Task: estimate the ML-r²SCAN result for yttrium in palladium at 800 K.
Answer: free energy of segregation to grain boundaries -0.39 eV

Task: estimate the ML-r2SCAN+rVV10 result for silicon aluminum gallium strontium oxide glass (Al/(Si+Al+Ga+Sr) = 0.32, Ga/(Si+Al+Ga+Sr) = 0.27, Sr/(Si+Al+Ga+Sr) = 0.03) (remark: a learned potential made the glass).
Answer: Young's modulus 87 GPa

Task: estimate the ML-r2SCAN+rVV10 result for trigonal InTeBr (P3m1, trigonal) (at 300 K).
Answer: isotopically pure lattice thermal conductivity 1.86 W/(m K)

Task: estimate the ML-RPBE result for the (10-10) surface of Zr2TiC3 (P-3m1).
Answer: adsorption energy of OH by RPBE -1.51 eV